At the ML-r2SCAN+rVV10 level, amorphous Bi64Te19Ga17 oxide (remark: a learned potential made the glass) shows a dens. of 7.45 g/cc.

At the ML-r2SCAN level, Y2In5Ge in Pmmm shows a bulk modulus of 62 GPa.

According to ML-r2SCAN, an ErGa3/BeTe(001) Schottky junction has a specific interfacial energy of -0.07 J/m².

At the ML-r2SCAN level, Sc/Co site exchange in Sc2Co2Ge in C2/m (charge: 0) shows an antisite pair formation energy (nearby sites) of 2.05 eV.

According to ML-PBEsol + SOC, Sr3CaSi2W2 in P-42m has a bulk resistivity at room temperature of 66 uOhm cm.

At the ML-HSE06 level, CeGaI in P-3m1 shows an estimated band gap of 0.00 eV.

According to ML-r2SCAN+rVV10, ferroelectric orthorhombic ZrO2(100) covered by LiB3O5(100) (remark: this method failed a lab check) has a work of separation per unit area of 1.42 J/m².

According to ML-r2SCAN+rVV10, melt-quenched amorphous lanthanum-gallium-germanium-selenium (11 at.% La, 9 at.% Ga, 42 at.% Ge and 38 at.% Se) (remark: a learned potential made the glass) has a Young's modulus of elasticity of 44.7 GPa.